# Neural-network predictions (not first-principles results)

| Crystal | Symmetry | System | Theory | Result |
|---|---|---|---|---|
| Ca4Te5 | P-3m1 | - | ML-r²SCAN+rVV10 | elastic modulus c44 17.0 GPa |
| Ir2Ca3Sr2 | C2/m | - | ML-DFT (r2SCAN) | free-carrier plasma energy without interband screening 2.64 eV |
| NaHF2 | I4/mcm | T = 300 K | ML-DFT (r2SCAN) | κL 4.8 W/(m·K) |
| Ca2MnAu3Ge4 | P-4m2 | - | ML-DFT (r2SCAN) | d ln M/d ln V 0.40 |
| IrAg2Cr | I-4m2 | - | ML-DFT (r2SCAN) | largest phonon band gap 20 cm-1 |
| La3Ti7CrTc2Mo3 | P4/mmm | - | ML-DFT (r2SCAN) | average volume per atom 19.6 Å3/atom |
| C3H5LaO3 | P2_1/c | - | ML-r²SCAN+rVV10 shifted to the HSE06 gap | optical birefringence at 589 nm 0.044 |
| Sc3SeTe3 | I4132 | neutral Sc vacancy, Sc-rich | ML-DFT (r2SCAN) | formation energy of the unrelaxed defect 1.87 eV |